Neural-network predictions for possibly hypothetical materials (not calculations).

[ML-HSE] SrTi2Mn2Si2SnO12(100) [Cmm2], from the bulk band edges: VBM depth below vacuum = 5.97 eV
[ML-r²SCAN] Sr8Ag3Sb3As9Pd16Au [Pmmn]: E_f = -0.78 eV/atom
[an ML model of a learned potential] a-Si0.72Mg0.28OxNy (N/(N+O) = 0.29): mass density ρ_m = 2.66 g/cc
[ML-r²SCAN] Mn3Ti/a-HfO2, with 7 O/nm² at the interface (remark: a learned potential made the glass; this method failed a lab check): metal gate effective work function = 4.23 eV
[ML-HSE06 with spin-orbit coupling where it matters, over all directions] Li3Y6Cu3SnSe14 [P2_1/c], carriers: electrons: electron effective mass = 0.52 mₑ
[ML-r²SCAN] Cu3AuZn4(112) [P4/mmm]: surface energy per unit area = 1.18 J/m^2
[ML-HSE06+SOC] Ge0.9375Sn0.0625/Si0.875Sn0.125 heterostructure, coherently strained to (001)-oriented Si (remark: this method failed a lab check): conduction band offset of the second layer with respect to the first layer = -0.38 eV
[ML-r²SCAN] Sc16W16PN47 [P1]: effective mass (holes) = 3.8 mₑ
[ML-r2SCAN+rVV10] WS2F2 [Cc]: effective mass (holes) = 1.88 mₑ
[ML-r2SCAN+D3] amorphous Ge10Si9Se81 (remark: a learned potential made the glass): energy of formation (E_form) = -0.13 eV/atom
[ML-r2SCAN+rVV10] Fe(110) on Nb-ended NbB2(0001) (aluminium diboride structure) (remark: this method failed a lab check): separation work = 5.21 J/m^2
[ML-r2SCAN+rVV10] non-crystalline Si52Te22Se26 (remark: a learned potential made the glass): material density = 3.59 g/cc
[ML-r2SCAN+rVV10] non-crystalline Hf0.59Al0.41O1.49N0.203 (remark: a learned potential made the glass): Young's modulus E = 160 GPa
[ML-r2SCAN+rVV10 on a learned potential's paths] KBaPbAu [Pm], K_i diffusion, ion charge: 1, path: the easiest: E_mig = 0.14 eV
[ML-r2SCAN+rVV10] non-crystalline Fe23Sb18S59 (remark: a learned potential made the glass): formation energy relative to the pure elements = -0.32 eV/atom
[ML-HSE] Ba4Nb2O9 [P-3m1], point defect O_i (remark: further charges may be stable): charge-state transition level (+/0) referenced to the VBM = 0.82 eV